{"compound": "Nb₃Co₂Rh", "space_group": "#113", "method": "ML-DFT (r2SCAN)", "bulk modulus B0 [GPa]": 204}
{"compound": "Rb₂NaBiF₆", "space_group": "#14", "method": "ML-DFT (r2SCAN)", "remark": "without LO-TO splitting", "highest-frequency Γ mode without LO–TO splitting [cm-1]": 444}